Crystal & Space group & System & Theory & Remark & Result \\
\hline
1L-SnSe/Hf(0001) interface & - & - & ML-r²SCAN+rVV10 with HSE06 band edges & this method failed a lab check & n-type barrier height 0.86 eV \\
RbTlS2 & No. 5 & - & an ML model of an optimally tuned hybrid with spin-orbit coupling & - & predicted electronic band gap 3.03 eV \\
YSc2Ti2N5 & No. 20 & (001)-oriented surface & ML-DFT-PBEsol & - & surface energy γ 1.55 J m-2 \\
La3GaCr2O9 & No. 166 & - & ML-r²SCAN+U & - & electron band mass 1.69 m0 \\
Sn dissolved in Co (hcp) at 500 K & - & - & ML-DFT-r2SCAN & - & grain boundary segregation free energy -0.57 eV \\
interface between Ag(111) and spinel-structured ZnGa2O4(001) & - & - & ML-r²SCAN+rVV10 & this method failed a lab check & ideal work of separation 0.95 J m-2 \\
Ni9GaGe2 & No. 123 & - & ML-DFT-r2SCAN & - & formation energy -0.25 eV atom⁻¹ \\
Ti3Si4Se & No. 119 & (001)-oriented surface & ML-DFT-PBEsol & - & surface energy γ 0.28 J m-2 \\
Nb3Al2 & P4/mbm & (210) surface & ML-DFT-r2SCAN & - & work function φ 4.29 eV \\
amorphous Mo65H35 at 1.752 g/cm³ & - & - & ML-r²SCAN+rVV10 & a learned potential made the glass & ΔEf 0.26 eV atom⁻¹ \\
melt-quenched amorphous Ga6Te94 & - & - & ML-r²SCAN+D3 & a learned potential made the glass & predicted Eg excluding tail states 0.85 eV \\
crystalline Ag3NbN4 on top of Al2O3, with 7 interfacial O atoms per nm² & - & - & ML-DFT-r2SCAN & a learned potential made the glass; this method failed a lab check & metal gate effective work function 5.53 eV \\
InxGa1−xSb (x = 0.625)/InxAl1−xSb (x = 0.5) heterostructure on Zn0.0625Cd0.9375Te(110) & - & - & ML-HSE06 + SOC & this method failed a lab check & CBM of In0.5Al0.5Sb relative to In0.625Ga0.375Sb 0.52 eV \\
SrYbNdY2NiPd3 & No. 82 & - & ML-DFT-r2SCAN & - & bulk resistivity at room temperature 39.3 μΩ cm \\
Ir3Pb on top of HfO2, with 2 interfacial O atoms per nm² & - & - & ML-DFT-r2SCAN & a learned potential made the glass; this method failed a lab check & metal gate effective work function 4.87 eV \\
DyH2(111) [Fm-3m]/Cu2CdSnTe4(001) [I-42m] interface & - & - & ML-r²SCAN+rVV10 & this method failed a lab check & ideal work of separation 1.23 J m-2 \\